Estimated by a model fitted to DFT

Calculations on the V_Si–Ca_Si pair in alpha-quartz silica with ML-estimated HSE06 (remark: shallow levels aren't counted) yield an ε(+2/+1) − Ev of 0.4 eV.
With ML-estimated r2SCAN, we obtain for Re migration by the interstitial mechanism in HfO2 in Pca21 (polar orthorhombic, charge +2) a migration barrier of 2.93 eV.
Calculations on Mg on Si's site next to Sb on Si's site in 4H-SiC in P63mc with ML-predicted HSE06 yield an association energy for (Mg_Si–Sb_Si)^{•} formed from Mg_Si^{×} + Sb_Si^{•} (energy released on pairing) of 0.12 eV.
Calculations on vacancy-assisted diffusion of substitutional K on C sites in diamond-cubic carbon (+1 charge state) with estimated HSE06 yield a migration barrier of 8.3 eV.
Calculations on the Ni_i–Zr_O pair in monoclinic zirconia in P2_1/c, monoclinic with estimated HSE06 yield an association energy for (Zr_O–Ni_i)^{••••} formed from Zr_O^{•••} + Ni_i^{•} (energy released on pairing) of 0.87 eV.